Machine-learning estimates, not calculations

{"compound": "Fm-3m PtIn2(111) on Fm-3m AgCl(100)", "method": "surrogate r2SCAN+rVV10", "remark": "this method failed a lab check: work of separation", "W_sep [J/m^2]": 0.93}
{"compound": "NiS(112̄0) grown on CsAgO(110)", "method": "surrogate r2SCAN+rVV10", "remark": "this method failed a lab check: work of separation", "W_sep [J/m^2]": 0.67}